## Ta2Fe3Zn (P6_3/mmc)
ML-r²SCAN results
maximum sphere-projected spin moment: 2.26 Bohr magnetons

## MnBi2O6 (Pbcn)
ML-r2SCAN+U results
maximum sphere-projected spin moment: 2.50 Bohr magnetons

## Sr7Pu2U6H6O29 (Pmc2_1)
ML-r2SCAN+U results
maximum sphere-projected spin moment: 2.88 Bohr magnetons

## Hg2MoAs3P3 (Cm)
ML-r²SCAN results
maximum sphere-projected spin moment: 0.84 Bohr magnetons

## VNiNbIr (Pmmm)
ML-r²SCAN results
maximum sphere-projected spin moment: 0.68 Bohr magnetons

## CoNiAs (Pm)
ML-r²SCAN results
maximum sphere-projected spin moment: 1.23 Bohr magnetons

## Mn4GaSnC2 (P-6m2)
ML-r²SCAN results
maximum sphere-projected spin moment: 2.56 Bohr magnetons

## SrMoTeO6 (P-31c)
ML-r²SCAN results
maximum sphere-projected spin moment: 0.66 Bohr magnetons

## FrCr(SeO4)2 (P-3)
ML-r²SCAN results
maximum sphere-projected spin moment: 2.39 Bohr magnetons

## FeLa2S4 (Fd-3m)
ML-r²SCAN results
maximum sphere-projected spin moment: 3.34 Bohr magnetons

## Ta2MnGa3 (P6_3/mmc)
ML-r²SCAN results
maximum sphere-projected spin moment: 3.20 Bohr magnetons

## Mn2Ga3Cu12Ir3Pd12 (C2/m)
ML-r²SCAN results
maximum sphere-projected spin moment: 4.01 Bohr magnetons

## Rb2Cr3SnS8 (Pm)
ML-r²SCAN results
maximum sphere-projected spin moment: 2.73 Bohr magnetons

## Ti2AlFe2Ni2Pt9 (P312)
ML-r²SCAN results
maximum sphere-projected spin moment: 3.35 Bohr magnetons

## La2Y5MnNbIn5 (Cmmm)
ML-r²SCAN results
maximum sphere-projected spin moment: 3.95 Bohr magnetons

## CoLa2Se4 (Fd-3m)
ML-r²SCAN results
maximum sphere-projected spin moment: 2.47 Bohr magnetons